Neural-network predictions for possibly hypothetical materials:

Task: estimate the ML-r²SCAN+rVV10 result for R-3m PdCoO2(01-12) on Pa-3 ZnSe2(100) (remark: this method failed a lab check).
Answer: ideal work of separation (W_sep) 0.9 J/m^2